Estimates for ideal, clean interfaces

Within ML-r2SCAN+rVV10, Zr5Te4(100) on an α-W(110) substrate is found to have a work of separation of 2 J/m².

LaNi2(111) on a CrB(021) substrate was studied in ML-r2SCAN+rVV10, where its work of separation equals 4.2 J/m².

Fd-3m LaPt2(111) on R-3m HgIn(01-12) was studied in ML-r2SCAN+rVV10, where its work of separation equals 2.3 J/m².

Gd2BiO2(103) on a Ti6Ge5(011) substrate was studied in ML-r2SCAN+rVV10, where its work of separation equals 2.3 J/m².